At the ML-DFT-HSE06 level, SiO2–Al2O3–La2O3 glass (88.9 mol% SiO2, 6.1 mol% Al2O3, 5 mol% La2O3) (remark: a learned potential made the glass) shows a predicted bandgap energy with band tails included of 5.85 eV. At the ML-DFT-HSE06 level, amorphous Ge31Sb6Se63 (remark: a learned potential made the glass) shows a predicted band gap Eg excluding band-tail states of 2.13 eV.